Q: What does ML-r2SCAN with HSE06 band edges give for a missing Hf atom (VHf) in Hf₃Ni₄Te₄ [#121] (in the growth regime where the defect forms most readily) (remark: further charges may be stable)?
A: The formation energy ΔE_f with the Fermi level at the center of the bandgap is 2.5 eV.

Task: estimate the ML model of the study of a defect (r2SCAN+rVV10, against HSE06's band edges, with one trapped carrier's self-interaction removed) result for Bi incorporated on the Te sublattice (BiTe) in ordered Mg₀.₆Cd₀.₄BeTe₂ [#1] (remark: further charges may be stable).
Answer: ΔE_f of the defect at midgap under optimal growth conditions for its formation 1.0 eV

Q: What does ML-r2SCAN+rVV10 with HSE06 band edges give for Tb incorporated on the Cd sublattice (TbCd) in ordered CdSe₀.₂₅S₀.₇₅ [#160] (in the growth regime where the defect forms most readily) (remark: further charges may be stable)?
A: The formation energy ΔE_f with the Fermi level at the center of the bandgap is 0.5 eV.

Task: estimate the ML-r2SCAN with HSE06 band edges result for Ca on the Gd site (CaGd) in GdCa₂NbN₄ [#31] (in the growth regime where the defect forms most readily) (remark: further charges may be stable).
Answer: formation energy ΔE_f with the Fermi level at the center of the bandgap 0.5 eV

Q: What does ML-r2SCAN with HSE06 band edges give for N incorporated on the O sublattice (NO) in RaSr₄Au₂O₈ [#139] (in the growth regime where the defect forms most readily) (remark: further charges may be stable)?
A: The formation energy ΔE_f with the Fermi level at the center of the bandgap is 4.5 eV.

Q: What does ML-r2SCAN+rVV10 with HSE06 band edges give for a missing Cd atom (VCd) in CdS [#62] (in the growth regime where the defect forms most readily) (remark: further charges may be stable)?
A: The formation energy ΔE_f with the Fermi level at the center of the bandgap is 1.7 eV.

Task: estimate the ML-r2SCAN+rVV10 with HSE06 band edges result for F on S's site in HgS [P3221] (in the growth that favours it most) (remark: further charges may be stable).
Answer: formation energy ΔE_f with the Fermi level at the center of the bandgap 0.9 eV

Q: What does ML-r2SCAN with HSE06 band edges give for a missing I atom (VI) in AsI₃F₆ [#2] (in the growth regime where the defect forms most readily) (remark: further charges may be stable)?
A: The formation energy ΔE_f with the Fermi level at the center of the bandgap is 0.9 eV.

Task: estimate the ML-r2SCAN+rVV10 with HSE06 band edges result for F in an interstitial position (Fᵢ) in MgAl₂S₄ [#166] (in the growth regime where the defect forms most readily) (remark: further charges may be stable).
Answer: formation energy ΔE_f with the Fermi level at the center of the bandgap 1.0 eV

Q: What does ML-r2SCAN+rVV10 with HSE06 band edges give for C incorporated on the O sublattice (CO) in PrOBr [#129] (in the growth regime where the defect forms most readily) (remark: further charges may be stable)?
A: The formation energy ΔE_f with the Fermi level at the center of the bandgap is 3.3 eV.

Task: estimate the ML-r2SCAN with HSE06 band edges result for S on O's site in AlGeO3 [P-31m] (in the growth that favours it most) (remark: further charges may be stable).
Answer: formation energy ΔE_f with the Fermi level at the center of the bandgap 1.9 eV

Task: estimate the ML-r2SCAN with HSE06 band edges result for Sc incorporated on the Ca sublattice (ScCa) in Ca₂GaGeN [#11] (in the growth regime where the defect forms most readily) (remark: further charges may be stable).
Answer: formation energy ΔE_f with the Fermi level at the center of the bandgap 0.9 eV

Task: estimate the ML-r2SCAN with HSE06 band edges result for a missing Ti atom (VTi) in Ag₈TiSe₆ [#31] (in the growth regime where the defect forms most readily) (remark: further charges may be stable).
Answer: formation energy ΔE_f with the Fermi level at the center of the bandgap 1.2 eV

Q: What does an ML model of the study of a defect (r2SCAN, against HSE06's band edges) give for P in an interstitial position (Pᵢ) in Ca₃Al₃SbSi₂O₁₄ [#150] (remark: further charges may be stable)?
A: The ΔE_f of the defect at midgap under optimal growth conditions for its formation is 5.3 eV.

Task: estimate the ML-r2SCAN with HSE06 band edges result for Bi on Ba's site in BaBi2B2O7 [R32] (in the growth that favours it most) (remark: further charges may be stable).
Answer: formation energy ΔE_f with the Fermi level at the center of the bandgap 0.7 eV

Q: What does an ML model of the study of a defect (r2SCAN, against HSE06's band edges) give for interstitial Ni in Ba3HfSe5 [P4/ncc] (remark: further charges may be stable)?
A: The ΔE_f of the defect at midgap under optimal growth conditions for its formation is 1.3 eV.

Task: estimate the ML-r2SCAN with HSE06 band edges result for Mo incorporated on the vanadium sublattice (Mo_V) in sulvanite-type Cu₃VSe₄ (in the growth regime where the defect forms most readily) (remark: further charges may be stable).
Answer: formation energy ΔE_f with the Fermi level at the center of the bandgap 0.3 eV

Task: estimate the ML-r2SCAN with HSE06 band edges result for O incorporated on the F sublattice (OF) in SrMgF₄ [#36] (in the growth regime where the defect forms most readily) (remark: further charges may be stable).
Answer: formation energy ΔE_f with the Fermi level at the center of the bandgap 1.5 eV

Q: What does ML-r2SCAN with HSE06 band edges give for Mg incorporated on the Ga sublattice (MgGa) in ordered Ga₀.₂₅Al₀.₇₅N [#6] (in the growth regime where the defect forms most readily) (remark: further charges may be stable)?
A: The formation energy ΔE_f with the Fermi level at the center of the bandgap is 0.5 eV.

Q: What does ML-r2SCAN with HSE06 band edges give for Sr incorporated on the Ag sublattice (SrAg) in AgCd₂InS₄ [#31] (in the growth regime where the defect forms most readily) (remark: further charges may be stable)?
A: The formation energy ΔE_f with the Fermi level at the center of the bandgap is 0.8 eV.

Task: estimate the ML-r2SCAN with HSE06 band edges result for Sn on Bi's site in AgBiSe2 [R-3m] (in the growth that favours it most) (remark: further charges may be stable).
Answer: formation energy ΔE_f with the Fermi level at the center of the bandgap 0.3 eV

Q: What does ML-r2SCAN with HSE06 band edges give for F incorporated on the O sublattice (FO) in α-Bi₂Mo₃O₁₂ (in the growth regime where the defect forms most readily) (remark: further charges may be stable)?
A: The formation energy ΔE_f with the Fermi level at the center of the bandgap is -0.3 eV.

Q: What does ML-r2SCAN with HSE06 band edges give for interstitial Rb in RbYSe2 [P63/mmc] (in the growth that favours it most) (remark: further charges may be stable)?
A: The formation energy ΔE_f with the Fermi level at the center of the bandgap is 1.7 eV.

Q: What does ML-r2SCAN with HSE06 band edges give for Li incorporated on the Ca sublattice (LiCa) in CaCuP [#194] (in the growth regime where the defect forms most readily) (remark: further charges may be stable)?
A: The formation energy ΔE_f with the Fermi level at the center of the bandgap is -0.2 eV.

Q: What does ML-r2SCAN with HSE06 band edges give for Gd on Zr's site in CuInZrSe3 [Cmcm] (in the growth that favours it most) (remark: further charges may be stable)?
A: The formation energy ΔE_f with the Fermi level at the center of the bandgap is 0.1 eV.

Q: What does ML-r2SCAN with HSE06 band edges give for Mn on Ca's site in CaO [Fm-3m] (in the growth that favours it most) (remark: further charges may be stable)?
A: The formation energy ΔE_f with the Fermi level at the center of the bandgap is 0.4 eV.

Task: estimate the ML-r2SCAN with HSE06 band edges result for Al incorporated on the Si sublattice (AlSi) in wurtz-stannite Cu₂HgSiSe₄ (in the growth regime where the defect forms most readily) (remark: further charges may be stable).
Answer: formation energy ΔE_f with the Fermi level at the center of the bandgap 0.4 eV

Q: What does ML-r2SCAN with HSE06 band edges give for a boron atom occupying a zinc lattice site in AgGaS5Zn3 [P1, triclinic] (at the allowed chemical potentials that minimize its formation energy) (remark: further charges may be stable)?
A: The formation energy ΔE_f with the Fermi level at the center of the bandgap is 1.0 eV.

Task: estimate the ML-r2SCAN with HSE06 band edges result for Nb on the Sc site (NbSc) in ScNbO₄ [#141] (in the growth regime where the defect forms most readily) (remark: further charges may be stable).
Answer: formation energy ΔE_f with the Fermi level at the center of the bandgap -1.4 eV

Task: estimate the ML-r2SCAN+rVV10 with HSE06 band edges result for Se on the Zn site (SeZn) in Zn₃Te₂Se [#9] (in the growth regime where the defect forms most readily) (remark: further charges may be stable).
Answer: formation energy ΔE_f with the Fermi level at the center of the bandgap 2.4 eV

Task: estimate the ML model of the study of a defect (r2SCAN+rVV10, against HSE06's band edges, with one trapped carrier's self-interaction removed) result for Dy on the Cs site (DyCs) in CsDy₅S₈ [#12] (remark: further charges may be stable).
Answer: ΔE_f of the defect at midgap under optimal growth conditions for its formation 0.3 eV